Machine-learning estimates, not calculations

scheelite-type ZrGeO4(001) grown on tetragonal HfO2(001) by ML-predicted r²SCAN+rVV10 -> work per unit area to separate the interface into two free surfaces 3.48 J/m^2